Estimates for ideal, clean interfaces

Calculations on the Sr (001)/CaWO₄ (001) (scheelite structure) interface with estimated r2SCAN+rVV10 (remark: this method failed a lab check: a work of adhesion's change between two substrates) yield a separation work of 1 J/m2.
With estimated r2SCAN+rVV10, we obtain for P4/mmm K₂PdCl₄ (001) with a Pbca HfO₂ (001) overlayer an ideal work of separation (W_sep) of 0.3 J/m2.
Calculations on P4₂/mnm Ti₂N (210) with a Fm3̄m Ir (100) overlayer with estimated r2SCAN+rVV10 yield an ideal work of separation (W_sep) of 5.7 J/m2.
With estimated r2SCAN+rVV10, we obtain for R-3m CuAlO2(01-12) on P-3m1 CaMg2As2(0001) an ideal work of separation (W_sep) of 0.7 J/m2.
Calculations on P-6m2 WC(10-10) on Pm-3m TmIn3(100) with estimated r2SCAN+rVV10 yield an ideal work of separation (W_sep) of 3.1 J/m2.
Calculations on Pm3̄m TmTl (110) with a P6₃/m Nb₃Te₄ (101̄0) overlayer with estimated r2SCAN+rVV10 yield an ideal work of separation (W_sep) of 1.6 J/m2.
Calculations on P6₃/mmc Ti₂AlC (0001) with an Im3̄m K (111) overlayer with estimated r2SCAN+rVV10 yield an ideal work of separation (W_sep) of 0.9 J/m2.
Calculations on P4₂/mbc SeO₂ (100) with a R3̄c CaCO₃ (0001) overlayer with estimated r2SCAN+rVV10 yield an ideal work of separation (W_sep) of 0.8 J/m2.